{"formula": "NiRh3(010) surface", "sg": "Pmmm, orthorhombic", "xc": "an ML model of the study of adsorption in HSE06 (starting from r2SCAN's structures)", "E_ads of H2O (HSE06) [eV]": -0.43}